Compound & Symmetry & Method & E_onset (direct absorption, α = 1/μm) [eV] \\
\hline
RbLi2SbBr6 & R3 & ML-r2SCAN+rVV10 shifted to the HSE06 gap & 3.92 \\